Throughout this document, values are a machine-learned model's estimates of what the named functional would produce, not calculations or measurements. Some random noise has been added.

The ML-estimated r2SCAN meta-GGA value of the relaxed separation work (lower of the values for leaving the impurity on the film or on the substrate) for the tin(100)-on-rock salt-structured potassium chloride (001) interface carrying F impurities at 1.2e15 cm⁻² (remark: not checked against measurements) is 0.1 J/m2.
The short answer is that the ML-estimated r2SCAN meta-GGA relaxed work of adhesion for the nickel monoaluminide (110)/SrO-terminated cubic perovskite-structured strontium titanate (001) junction incorporating an amount of O equivalent to 0.44 ML (remark: not checked against measurements) is 1.44 J/m2.
What does ML-estimated r2SCAN meta-GGA give for the interfacial work of separation (both surfaces relaxed, impurity retained by the one that binds it more strongly) of the titanium nitride (001)/tantalum nitride (11-20) (ε-TaN type) stack with 10.2 atoms of N per square nanometre between the layers (remark: not checked against measurements)? about 0.1 J/m2.
The relaxed work of separation (cost per unit area of detaching the film, with the impurity on the more favourable face) for indium(101) on β-YF3-structured yttrium fluoride (111) with Mg impurities at 1.3e15 cm⁻² trapped beneath the film (remark: this method failed a lab check: a work of adhesion's change between two substrates), according to ML-estimated r²SCAN+rVV10, is about 0.9 J/m2.
ML-estimated r2SCAN meta-GGA puts the interfacial work of separation (both surfaces relaxed, impurity retained by the one that binds it more strongly) for a film of iron(110) on Zr-terminated aluminium diboride-structured zirconium diboride (0001) with an amount of C equivalent to 0.78 ML at the interface (remark: not checked against measurements) at 5.2 J/m2.
Note that the ML-estimated r²SCAN+rVV10 relaxed separation work for an overlayer of lead(001) on tugarinovite-structured tungsten dioxide (111) with 2.7 atoms of S per square nanometre at the buried interface (remark: this method has passed no lab check, and failed one on pairs that react) is about 1.1 J/m2.
For the Al3Sc(111)/Ti-terminated aluminium diboride-structured titanium diboride (0001) boundary decorated with 1.2e15 B atoms per square centimetre (remark: not checked against measurements), the ML-estimated r2SCAN meta-GGA relaxed adhesion energy (work per area to split the interface, minimized over which surface keeps the impurity) is about 3.1 J/m2.
Property: impurity-modified work of separation; system: a layer of gold(111) on a substrate of CuAl2-structured ditantalum silicide (112) with an amount of F equivalent to 0.58 ML sandwiched between them (remark: this method has passed no lab check, and failed one on pairs that react); ML-estimated r²SCAN+rVV10 value: 0.28 J/m2.
Property: relaxed adhesion energy (work per area to split the interface, minimized over which surface keeps the impurity); system: nickel monoaluminide (110) in contact with rock salt-structured vanadium carbide (001) across an interface containing 0.43 ML of F (remark: not checked against measurements); ML-estimated r2SCAN meta-GGA value: 0.4 J/m2.
Applied to an interface holding 9.6 atoms of S per square nanometre between vanadium(110) and rock salt-structured sodium fluoride (001) (remark: this method failed a lab check: a work of adhesion's change between two substrates), ML-estimated r²SCAN+rVV10 gives the relaxed interfacial work of separation as about 0.53 J/m2.
What does ML-estimated r²SCAN+rVV10 give for the relaxed work of separation (impurity left on the energetically preferred surface) of a layer of aluminum(111) on a substrate of B-terminated aluminium diboride-structured aluminum diboride (0001) with Cl at a dose of 9.7e14 cm^-2 sandwiched between them (remark: this method has passed no lab check, and failed one on pairs that react)? about 0.5 J/m2.
What does ML-estimated r²SCAN+rVV10 give for the work of adhesion (energy per area to part the interface into relaxed surfaces, leaving the impurity where the energy is lower) of CuPd(110) bonded to hafnium oxide (101) (tetragonal zirconia type) with 5.6e14 C atoms per square centimetre in between (remark: this method failed a lab check: a work of adhesion's change between two substrates)? 0.9 J/m2.
With the ML-estimated r2SCAN meta-GGA functional, the relaxed adhesion energy (work per area to split the interface, minimized over which surface keeps the impurity) for antimony(0001) in contact with Hf-terminated aluminium diboride-structured hafnium diboride (0001) across an interface containing 9.8e14 atoms/cm² of S (remark: not checked against measurements) works out to 0.1 J/m2.
If you need the interfacial work of separation for gold(111)/bixbyite-structured scandium oxide (110) with O impurities at 8.8e14 cm⁻² between film and substrate (remark: this method failed a lab check: a work of adhesion's change between two substrates), ML-estimated r²SCAN+rVV10 gives 1.6 J/m2.
